# Surrogate-model predictions for known or invented materials (not calculations)

formula & theory & remark & Vth change [V] \\
\hline
amorphous SiO2/HfO2 with an oxide layer of 50% Be and 50% W & ML-r2SCAN meta-GGA & a learned potential made the glass; this method failed a lab check; the HfO2 is largely crystalline & 0.010 \\
amorphous SiO2/HfO2 interface modified by an oxide layer of 75 at.% Ca and 25 at.% P on a cation basis & ML-r2SCAN meta-GGA & a learned potential made the glass; this method failed a lab check; the HfO2 is largely crystalline & -0.708 \\
amorphous SiO2/HfO2 with an oxide layer of 50% Mo and 50% Pr & ML-r2SCAN meta-GGA & a learned potential made the glass; this method failed a lab check; the HfO2 is largely crystalline & -0.401 \\
amorphous SiO2/HfO2 interface modified by an oxide layer of 50 at.% Ca and 50 at.% Li on a cation basis & ML-r2SCAN meta-GGA & a learned potential made the glass; this method failed a lab check; the HfO2 is largely crystalline & -0.865 \\
amorphous SiO2/HfO2 with an oxide layer of 75% Pm and 25% Ga & ML-r2SCAN meta-GGA & a learned potential made the glass; this method failed a lab check; the HfO2 is largely crystalline & -0.436 \\
amorphous SiO2/HfO2 interface modified by an oxide layer of 75 at.% Ta and 25 at.% Pr on a cation basis & ML-r2SCAN meta-GGA & a learned potential made the glass; this method failed a lab check; the HfO2 is largely crystalline & -0.241 \\
amorphous SiO2/HfO2 with an oxide layer of 75% Ag and 25% Ti & ML-r2SCAN meta-GGA & a learned potential made the glass; this method failed a lab check; the HfO2 is largely crystalline & -0.859 \\
amorphous SiO2/HfO2 with an oxide layer of 75% Ti and 25% B & ML-r2SCAN meta-GGA & a learned potential made the glass; this method failed a lab check; the HfO2 is largely crystalline & -0.097 \\
amorphous SiO2/HfO2 interface modified by an oxide layer of 50 at.% Be and 50 at.% Yb on a cation basis & ML-r2SCAN meta-GGA & a learned potential made the glass; this method failed a lab check; the HfO2 is largely crystalline & -0.139 \\
amorphous SiO2/HfO2 interface modified by an oxide layer of 75 at.% Ge and 25 at.% Yb on a cation basis & ML-r2SCAN meta-GGA & a learned potential made the glass; this method failed a lab check; the HfO2 is largely crystalline & -0.090 \\
amorphous SiO2/HfO2 with an oxide layer of 50% Al and 50% Ga & ML-r2SCAN meta-GGA & a learned potential made the glass; this method failed a lab check; the HfO2 is largely crystalline & 0.166 \\
amorphous SiO2/HfO2 with an oxide layer of 75% Cs and 25% P & ML-r2SCAN meta-GGA & a learned potential made the glass; this method failed a lab check; the HfO2 is largely crystalline & -1.812 \\
amorphous SiO2/HfO2 interface modified by an oxide layer of 50 at.% In and 50 at.% P on a cation basis & ML-r2SCAN meta-GGA & a learned potential made the glass; this method failed a lab check; the HfO2 is largely crystalline & -0.257 \\
amorphous SiO2/HfO2 interface modified by an oxide layer of 50 at.% Gd and 50 at.% Ta on a cation basis & ML-r2SCAN meta-GGA & a learned potential made the glass; this method failed a lab check; the HfO2 is largely crystalline & -0.209 \\
amorphous SiO2/HfO2 with an oxide layer of 50% Ag and 50% W & ML-r2SCAN meta-GGA & a learned potential made the glass; this method failed a lab check; the HfO2 is largely crystalline & -0.679 \\
amorphous SiO2/HfO2 interface modified by an oxide layer of 75 at.% Ta and 25 at.% Sr on a cation basis & ML-r2SCAN meta-GGA & a learned potential made the glass; this method failed a lab check; the HfO2 is largely crystalline & -0.440 \\
amorphous SiO2/HfO2 interface modified by an oxide layer of 50 at.% Ca and 50 at.% Pr on a cation basis & ML-r2SCAN meta-GGA & a learned potential made the glass; this method failed a lab check; the HfO2 is largely crystalline & -0.777 \\
amorphous SiO2/HfO2 with an oxide layer of 75% Sm and 25% Te & ML-r2SCAN meta-GGA & a learned potential made the glass; this method failed a lab check; the HfO2 is largely crystalline & -0.492 \\
amorphous SiO2/HfO2 interface modified by an oxide layer of 75 at.% La and 25 at.% Na on a cation basis & ML-r2SCAN meta-GGA & a learned potential made the glass; this method failed a lab check; the HfO2 is largely crystalline & -0.968 \\
amorphous SiO2/HfO2 with an oxide layer of 75% Ti and 25% In & ML-r2SCAN meta-GGA & a learned potential made the glass; this method failed a lab check; the HfO2 is largely crystalline & -0.088 \\
amorphous SiO2/HfO2 interface modified by an oxide layer of 75 at.% Mg and 25 at.% Hg on a cation basis & ML-r2SCAN meta-GGA & a learned potential made the glass; this method failed a lab check; the HfO2 is largely crystalline & -0.622 \\
amorphous SiO2/HfO2 interface modified by an oxide layer of 75 at.% In and 25 at.% Na on a cation basis & ML-r2SCAN meta-GGA & a learned potential made the glass; this method failed a lab check; the HfO2 is largely crystalline & -0.648 \\
a-SiO2/NbO_x/a-HfO2 & ML-r2SCAN meta-GGA & a learned potential made the glass; this method failed a lab check; the HfO2 is largely crystalline & -0.238 \\
amorphous SiO2/HfO2 interface modified by an oxide layer of 75 at.% Sc and 25 at.% Sr on a cation basis & ML-r2SCAN meta-GGA & a learned potential made the glass; this method failed a lab check; the HfO2 is largely crystalline & -0.453 \\
amorphous SiO2/HfO2 with an oxide layer of 50% Gd and 50% Ho & ML-r2SCAN meta-GGA & a learned potential made the glass; this method failed a lab check; the HfO2 is largely crystalline & -0.389 \\
amorphous SiO2/HfO2 interface modified by an oxide layer of 75 at.% V and 25 at.% Zr on a cation basis & ML-r2SCAN meta-GGA & a learned potential made the glass; this method failed a lab check; the HfO2 is largely crystalline & -0.192 \\
amorphous SiO2/HfO2 with an oxide layer of 75% Po and 25% Li & ML-r2SCAN meta-GGA & a learned potential made the glass; this method failed a lab check; the HfO2 is largely crystalline & -0.943 \\
amorphous SiO2/HfO2 with an oxide layer of Pm, at 3.6×10¹⁴ cations/cm² & ML-r2SCAN meta-GGA & a learned potential made the glass; this method failed a lab check; the HfO2 is largely crystalline & -0.546 \\
amorphous SiO2/HfO2 with an oxide layer of 75% Mg and 25% Tb & ML-r2SCAN meta-GGA & a learned potential made the glass; this method failed a lab check; the HfO2 is largely crystalline & -0.364 \\
amorphous SiO2/HfO2 interface modified by an oxide layer of 50 at.% Sc and 50 at.% V on a cation basis & ML-r2SCAN meta-GGA & a learned potential made the glass; this method failed a lab check; the HfO2 is largely crystalline & -0.157 \\
amorphous SiO2/HfO2 interface modified by an oxide layer of 50 at.% Ba and 50 at.% Ta on a cation basis & ML-r2SCAN meta-GGA & a learned potential made the glass; this method failed a lab check; the HfO2 is largely crystalline & -0.784 \\
amorphous SiO2/HfO2 interface modified by an oxide layer of 75 at.% Ce and 25 at.% Ca on a cation basis & ML-r2SCAN meta-GGA & a learned potential made the glass; this method failed a lab check; the HfO2 is largely crystalline & -0.546 \\